Surrogate-model predictions for known or invented materials:

HgMg$_2$InTe$_4$ (Cm, monoclinic) was studied in ML-r2SCAN+rVV10, where its bulk modulus equals 34.3 GPa. Mn$_{21}$Nb$_8$Fe$_3$Mo$_8$P$_{40}$ (Cmcm, orthorhombic) was studied in ML-r2SCAN+rVV10, where its E$_f$ equals -0.68 eV/atom. V$_6$FeGe (Pm$\bar{3}$, cubic) was studied in ML-r2SCAN meta-GGA, where its intraband plasma frequency equals 2.71 eV. Within ML-HSE06 hybrid DFT, Gd$_2$Mo$_4$O$_{15}$ (P2$_1$/c, monoclinic) is found to have an ε$_∞$ of 3.36. Within ML-r2SCAN meta-GGA, the (041) surface of NbVNi3 (Cmcm) is found to have a work function Φ of 4.44 eV. Within ML-r2SCAN+rVV10 with HSE06 band edges, the orthorhombic scandium monogermanide (010)/tetragonal Ba$_4$Sb$_2$O(001) interface (remark: this method failed a lab check) is found to have an electron barrier height of -0.02 eV. non-crystalline Si$_{0.9}$Zr$_{0.1}$O$_x$N$_y$ (N/(N+O) = 0.15) was studied in ML-r2SCAN+rVV10 (remark: a learned potential made the glass), where its energy of formation equals -2.68 eV/atom. C9H24Cl2N2O (P-1) was studied in ML-r2SCAN+rVV10, where its predicted band gap E$_g$ equals 5.86 eV.